ML-r²SCAN with HSE06's shift predicts that amorphous Hf0.8Lu0.2Ox (remark: a learned potential made the glass; this method failed a lab check) has an estimated Tauc optical gap of 5.49 eV.
ML-r²SCAN+rVV10 gives K2U3Te4O18 (P-1, triclinic) a G-modulus of 26.3 GPa.
ML-r²SCAN gives amorphous Co0.68W0.11Zr0.11Al0.1 (remark: a learned potential made the glass) a mass density (ρ) of 9.41 g/cc.
ML-r²SCAN+rVV10 gives R-3m Al4C3(0001) on Pnnm OsP2(101) (remark: this method failed a lab check) an ideal work of separation of 1.61 J/m2.
ML-r²SCAN+D3 predicts that amorphous Sb35Ga9Si9Se47 (remark: a learned potential made the glass) has an estimated energy gap excluding band tails of 1.38 eV.
ML-r²SCAN with hybrid band edges predicts that amorphous Al0.9Si0.1O1.13N0.28 on monolayer MoSe2 (remark: a learned potential made the glass; this method failed a lab check) has a conduction band offset (CBO, barrier for electrons) of 1.62 eV.
ML-r²SCAN predicts that the (10-1) surface of La2PtGe (P21/m) has an electron work function of 2.62 eV.
ML-r²SCAN gives the neutral point defect V_Ba in Ba5Zn5Sn (P-6m2, hexagonal) (Ba-rich) a defect formation energy of 1.38 eV.